Estimated by a model fitted to DFT

## SiC, interstitial Lu, q = +1, 3C
ML-HSE06 results
diffusion barrier: 1.98 eV

## ZrSiO4 (I41/amd), interstitial Br diffusion, zircon-type, charge +1
surrogate r2SCAN results
diffusion barrier: 0.28 eV

## HfO2, Co_int in charge state +3, monoclinic
estimated r2SCAN results
diffusion barrier: 3.69 eV